Learned estimates of DFT results for materials that may not exist (not calculations)

Calculations on Br on S's site in SmS2 (C2/m) with ML-DD-RSH-CAM (remark: further charges may be stable; 4f levels left out) yield a (−/0) level relative to the valence band maximum of 2.07 eV.
Calculations on P substituting for Se (P_Se) in B2Se3 (P2_1/c) with ML-DD-RSH-CAM (remark: further charges may be stable) yield a (−/0) level relative to the valence band maximum of 1.74 eV.
Calculations on K substituting for Sr (K_Sr) in Sr3CaY2Cl2O10 (I4/mmm) with ML-r²SCAN with HSE06 band edges (remark: further charges may be stable) yield a (−/0) level relative to the valence band maximum of 1.04 eV.
With ML-r²SCAN+rVV10 with HSE06 band edges, we obtain for a missing Se atom (v_Se) in Mg4CdSe5 (P3m1) (remark: further charges may be stable) a (−/0) level relative to the valence band maximum of 2.75 eV.
With ML-DD-RSH-CAM, we obtain for Zn vacancy in Be2CdZnSe4 (I-42m) (remark: further charges may be stable) a (−/0) level relative to the valence band maximum of 0.98 eV.
Calculations on Mg substituting for Al (Mg_Al) in Al2SbAs (P-4m2) with ML-r²SCAN+rVV10 with HSE06 band edges (remark: further charges may be stable) yield a (−/0) level relative to the valence band maximum of 0.07 eV.
Calculations on Mg substituting for In (Mg_In) in InAl7N8 (Cm) with ML-HSE (remark: further charges may be stable) yield a (−/0) level relative to the valence band maximum of 0.63 eV.
Calculations on Ni on Al's site in Ag2Al2TeS3 (C2) with ML-r²SCAN with HSE06 band edges (remark: further charges may be stable) yield a (−/0) level relative to the valence band maximum of 0.99 eV.
Calculations on Sn substituting for As (Sn_As) in CaAs4 (P4_12_12) with ML-r²SCAN with HSE06 band edges (remark: further charges may be stable) yield a (−/0) level relative to the valence band maximum of 0.28 eV.
With ML-r²SCAN+rVV10 with HSE06 band edges, we obtain for an Y-on-O antisite defect (Y_O) in SrLaYScO5Cl (P4/nmm) (remark: further charges may be stable) a (−/0) level relative to the valence band maximum of 4.52 eV.
With ML-HSE, we obtain for Se on Tl's site in TlYSe2 (R-3m) (remark: further charges may be stable) a (−/0) level relative to the valence band maximum of 0.00 eV.
Calculations on a missing S atom (v_S) in Ge2SeS (R3m) with ML-r²SCAN with HSE06 band edges (remark: further charges may be stable) yield a (−/0) level relative to the valence band maximum of 0.31 eV.